compound & space group & system & functional & remark & result \\
\hline
YPd$_2$F$_{11}$ & I4/mcm & - & ML-r²SCAN & - & ∂E$_g$/∂p 17 meV/GPa \\
Ba$_2$SiSe$_4$ & P2$_1$/m & Br$_{Se}$ center & ML-r²SCAN+rVV10 with HSE06 band edges & further charges may be stable & trap depth E$_c$ − E$_t$ (-1/0) 1.14 eV \\
Zn$_2$Ir$_5$B$_2$Sb & P4/mbm & - & ML-r²SCAN & - & crystal density 15.3 g/cm3 \\
RhPt$_2$ & Cmcm & - & ML-r²SCAN & - & imaginary part of the dielectric constant due to interband transitions at 5 eV 4.45 \\
Pnma CaZrO3(100) on Fm-3m PbF2(111) & - & - & ML-r²SCAN+rVV10 with HSE06 band edges & - & ΔE$_c$ (CaZrO$_3$ relative to PbF$_2$) 0.53 eV \\
TmLaGa & Pnma & - & ML-r²SCAN & - & elastic constant C$_{13}$ 34 GPa \\
BaBe$_2$(BO$_3$)$_2$ & Fddd & - & ML-r²SCAN & - & ω$_{LO}$,max at Γ 1461 cm-1 \\
Al3WO6(BO3) & P63 & at 300 K & ML-r²SCAN & - & median phonon group velocity (heat-carrying modes) 3.60 km s⁻¹ \\